Estimates, from a fitted model

For each compound: ML-estimated dielectric constant; ML-estimated band gap [electron-volts]
CoCl2O6 | 4.91, 4.6
Sc0.11Al0.89N | 11.2, 5.6
Ca4La9ErCu3O22 | 25.2, 2.2
Ba3CdIrO6 | 15.6, 0.78
KAg3S3 (R3c) | 12.9, 1.5
KSm(TeO3)2 | 12.2, 3.6
Ag5CoO4 | 11.9, 0.8
Rb2Hg2Te3O12 | 12.7, 2.5
Al0.67In0.33N | 10.1, 3.5
Sr5HfGe4Fe2O17 | 10.9, 2.8
SO | 4.35, 3.5
RbSc3P6O20 | 7.2, 6.3
BePbN2 | 17.8, 1.4
Y0.78VBi0.22O4 | 16.9, 3.0
Hf0.67Ti0.33PbO3 | 195, 3.7
Ba2AlSbO6 | 15.2, 3.8